Sn2InCuCo2Ta2Hf [Imm2], indium vacancy (V_In) diffusion, path: the easiest; ML-HSE06 on a learned potential's paths; diffusion energy barrier 1.92 eV
GaPt [Ccce], platinum vacancy (V_Pt) diffusion, path: the easiest; ML-r2SCAN on a learned potential's paths; diffusion energy barrier 1.82 eV
U3CaK4O12 [Im-3m], calcium diffusing interstitially, ion charge: 3, path: the easiest; ML-r2SCAN on a learned potential's paths; diffusion energy barrier 0.80 eV
Ge9Te4S16 [I-4], tellurium diffusing interstitially, ion charge: 1, path: the easiest; ML-r2SCAN on a learned potential's paths; diffusion energy barrier 0.70 eV